Approximate values: calculated results with some random noise added.

Approximate HSE06 metastable ε(2+/3+) − E_v for a substitutional gallium impurity at the aluminum site paired with a substitutional carbon impurity at the nitrogen site (Ga(Al)–C(N)) in w-AlN: about 1.2 eV.
Approximate HSE06 puts the metastable acceptor ionization energy (-/0) for a substitutional fluorine impurity at the nitrogen site paired with a substitutional carbon impurity at the nitrogen site (F(N)–C(N)) in wurtzite GaN (P6₃mc) at about 2.9 eV.
Modelling a substitutional strontium impurity at the hafnium site paired with a substitutional lanthanum impurity at the hafnium site (Sr(Hf)–La(Hf)) in monoclinic HfO₂ (P2₁/c) with approximate r2SCAN, one finds that the metastable ε(3-/2-) − E_v is about 0.19 eV.
Modelling Mg on Hf's site next to Ta on Hf's site in monoclinic HfO2 (P21/c) (remark: the host may rearrange around Mg_Hf–Ta_Hf(+1)) with approximate HSE06, one finds that the metastable ε(0/+) − E_v is about 0.64 eV.
For a vacancy of O next to a vacancy of O in HfZrO4 (Pc, an ordered alloy), the metastable ε(2-/-) − E_v at the approximate r2SCAN level of theory is about 4.57 eV.
The approximate HSE06 result for the metastable ε(2+/3+) − E_v of C on P's site next to a vacancy of In in zinc-blende InP (F-43m) (remark: C_P–v_In(+3) can rearrange into a lower defect; C_P–v_In can rearrange into a lower defect) is about 0.5 eV.
Approximate HSE06 | hydrogen at an interstitial site paired with a cadmium vacancy (Hᵢ–V(Cd)) in zinc-blende CdTe | metastable ε(0/+) − E_v | 0.43 eV
With approximate PBE0, the metastable ε(3+/4+) − E_v for an oxygen vacancy paired with a substitutional carbon impurity at the oxygen site (V(O)–C(O)) in alpha-Al₂O₃ (remark: C_O–v_O(+4) may not be converged) is about 2.37 eV.
Modelling a substitutional antimony atom paired with a substitutional phosphorus atom (Sb(Ge)–P(Ge)) in diamond-cubic Ge (Fd3̄m) with approximate HSE06, one finds that the metastable ε(+/2+) − E_v is 0.73 eV.
[approximate HSE06] The metastable ε(0/+) − E_v for a substitutional sulfur impurity at the oxygen site paired with a substitutional lutetium impurity at the hafnium site (S(O)–Lu(Hf)) in monoclinic HfO₂ (P2₁/c) (remark: a level of Lu_Hf–S_O may be missing) is about 3.06 eV.
